Formula & Method & Remark & Valence offset (film less substrate) [eV] \\
\hline
cubic NaF(100) with a cubic KCl(100) overlayer & ML-r2SCAN+rVV10 with HSE06 band edges & - & 1.45 \\
P4/mmm K2PtCl4(111) on P-3m1 La2O2Se(01-11) & ML-r2SCAN+rVV10 with HSE06 band edges & - & -1.49 \\
Ia-3 Ho2O3(100) on Pbcn BiVO4(010) & ML-r2SCAN+rVV10 with HSE06 band edges & 4f levels left out & 0.38 \\
rhombohedral BiFeO$_{3}$(11-20) with a spinel ZnRh$_{2}$O$_{4}$(110) overlayer & ML-r2SCAN+rVV10 with HSE06 band edges & - & 0.59 \\
rhombohedral Bi$_{2}$Te$_{3}$(0001) with a tetragonal CdSnP$_{2}$(100) overlayer & ML-r2SCAN+rVV10 with HSE06 band edges & - & 0.25 \\
F-43m AlAs(110) on P3121 BiPO4(10-10) & ML-r2SCAN+rVV10 with HSE06 band edges & - & 2.83 \\
hexagonal MoTe$_{2}$(0001) with a cubic KZnF$_{3}$(110) overlayer, fit 2 & ML-r2SCAN+rVV10 with HSE06 band edges & - & -4.06 \\
cubic InP(100) with a cubic Ge(110) overlayer & ML-r2SCAN+rVV10 with HSE06 band edges & - & 0.91 \\